Surrogate-model predictions

P-31c Ti6O(10-10) on P63/mmc Ti(0001) by ML-predicted r2SCAN+rVV10 -> work of separation 4.1 J/m²
fcc platinum(100)/hexagonal SrAgP(10-12) interface by ML-predicted r2SCAN+rVV10 (remark: this method failed a lab check: work of separation) -> work of separation 3.03 J/m²
vanadium(110)/wurtzite-structured aluminum nitride (10−10) by ML-predicted r2SCAN+rVV10 (remark: this method failed its lab check) -> work of separation 3.11 J/m²
Fm-3m ScSe(100) on F-43m HfPdSn(100) by ML-predicted r2SCAN+rVV10 (remark: this method failed a lab check: work of separation) -> work of separation 1.33 J/m²
cubic zirconium dodecaboride (110)/orthorhombic Y3Ge5(001) interface by ML-predicted r2SCAN+rVV10 -> work of separation 2.15 J/m²
ilmenite-type calcium stannate (0001)/orthorhombic calcium orthostannate (010) interface by ML-predicted r2SCAN+rVV10 -> work of separation 1.41 J/m²
titanium disilicide (111) [Fddd]/tetragonal Nb3Si2(100) interface by ML-predicted r2SCAN+rVV10 -> work of separation 3.56 J/m²
hexagonal strontium(0001)/tetragonal Sr4P2O(101) interface by ML-predicted r2SCAN+rVV10 (remark: this method failed a lab check: work of separation) -> work of separation 0.68 J/m²
hexagonal Pt2Ge(10-10)/M'-GdTaO4(001) interface by ML-predicted r2SCAN+rVV10 (remark: this method failed a lab check: work of separation) -> work of separation 0.92 J/m²
trigonal tantalum hemicarbide (01-11)/α2-Ti3Al(20-21) interface by ML-predicted r2SCAN+rVV10 -> work of separation 4.25 J/m²
strontium(111)/monazite-structured lanthanum phosphate (001) by ML-predicted r2SCAN+rVV10 (remark: this method failed a lab check: a work of adhesion's change between two substrates) -> work of separation 0.88 J/m²
tetragonal V8N(110)/hexagonal Hf3Al3C5(0001) interface by ML-predicted r2SCAN+rVV10 -> work of separation 3.45 J/m²
tetragonal titanium aluminide (110)/rhombohedral molybdenum diboride (01-12) interface by ML-predicted r2SCAN+rVV10 -> work of separation 4.14 J/m²
I4/mcm Ta2Ni(110) on R-3 Y6WO12(11-20) by ML-predicted r2SCAN+rVV10 (remark: this method failed a lab check: work of separation) -> work of separation 2.27 J/m²
rhombohedral lanthanum aluminate (10-14)/orthorhombic AlGaN2(100) [wurtzite (11-20)] interface by ML-predicted r2SCAN+rVV10 -> work of separation 2.23 J/m²
lanthanum(001)/rutile-structured osmium dioxide (101) by ML-predicted r2SCAN+rVV10 (remark: this method has passed no lab check, and failed one on pairs that react) -> work of separation 4.02 J/m²
hexagonal molybdenum monocarbide (10-10)/tetragonal lanthanum oxyfluoride (101) interface by ML-predicted r2SCAN+rVV10 (remark: this method failed a lab check: work of separation) -> work of separation 1.12 J/m²
cubic scandium dodecaboride (111)/trigonal IrGe4(0001) interface by ML-predicted r2SCAN+rVV10 -> work of separation 3.04 J/m²
tetragonal tin(110)/tetragonal Sr2ZnN2(110) interface by ML-predicted r2SCAN+rVV10 (remark: this method failed a lab check: work of separation) -> work of separation 0.84 J/m²
tetragonal Hf5Te4(110)/tetragonal copper dialuminide (101) interface by ML-predicted r2SCAN+rVV10 -> work of separation 1.22 J/m²
I4/mcm Zr2Si(101) on P4/mmm TiAlN2(001) [rock salt (100)] by ML-predicted r2SCAN+rVV10 -> work of separation 2.1 J/m²
rhombohedral diyttrium carbide (0001)/C49 zirconium disilicide (001) interface by ML-predicted r2SCAN+rVV10 -> work of separation 2.42 J/m²
cubic nickel monoaluminide (110)/cubic boron phosphide (110) interface by ML-predicted r2SCAN+rVV10 (remark: this method failed a lab check: work of separation) -> work of separation 2.12 J/m²
P4mm PbTiO3(210) on Fd-3m Si(110) by ML-predicted r2SCAN+rVV10 -> work of separation 1.77 J/m²